Output of a DFT surrogate for known or invented materials (not first-principles results):

1. CaY₂Ga₆(103) slab (space group P4̄2m): ML-r²SCAN workfunction 3.85 eV
2. Ta5V5Sn6B2 (space group R-3m): ML-r²SCAN plasma frequency 2.18 eV